Estimates, from a fitted model

Columns: ML-estimated lattice thermal conductivity [W/(m K)]; ML-estimated melting temperature T_m [kelvins]; ML-estimated heat of formation [eV/atom]; ML-estimated mean atomic volume [Å³]
TbHGe3O6, 2.41 1147 -2.10 13.4
Ni1.94Co0.06P, 3.25 1359 -0.52 11.3
K3InAs2, 0.80 991 -0.56 33
ZrTlAu, 6.6 1540 -0.45 22
Fe5Si2.2Ge0.8, 4.15 1436 -0.30 11.9
PbBi3.9Sb0.1Te7 (P-3m1), 0.95 854 -0.20 34